Crystal & Method & Shortest distance across [Å] \\
\hline
trigonal SrMg2Sb2(10-11)/cubic PtP2(100) stack & ML-r2SCAN+rVV10 & 2.50 \\
hexagonal perovskite Ba5Nb4O15(0001)/monoclinic Ta2O5(100) stack & ML-r2SCAN+rVV10 & 2.20 \\
P63/mmc MnSb(10-10) on Pnma HfSi(110) & ML-r2SCAN+rVV10 & 2.54 \\
P63mc GaN(11-20) on I-4 ZnGa2Te4(100) & ML-r2SCAN+rVV10 & 2.42 \\